Y16Hf15MoO56 (R-3m)
functional: ML-r2SCAN
largest local spin moment inside an integration sphere: 1.1 μ_B

TaNi6Ga (Pbcm)
functional: ML-r2SCAN+rVV10
N(E$_F$): 0.34 per eV per atom

NiSiS$_3$ (C2/m, #12)
functional: ML-r2SCAN+rVV10 and r2SCAN
frequency of the most intense IR-active phonon: 484 1/cm

amorphous SiAlMgBO$_x$N$_y$ (Si:Al:Mg:B = 51:21:16:12, O:N = 54:46)
functional: ML-r2SCAN with HSE06's shift
remark: a learned potential made the glass; this method failed a lab check
refractive index at a wavelength of 633 nm: 1.78

AgLiY2O4 (R3m, No. 160)
functional: ML-HSE06
V/N: 15 Å³/atom

RuIrTaS6 (Pmn21)
functional: ML-r2SCAN+rVV10
magnetisation μ$_{0M}$: 0.01 T

Ge4BrClF6 (I4/m)
functional: ML-HSE06
estimated lowest direct energy gap with spin–orbit effects: 4.5 eV

Sr$_2$Pd$_4$Ga$_3$Si (P-4m2, #115)
functional: ML-r2SCAN
ε″ (interband, 1.5 eV): 21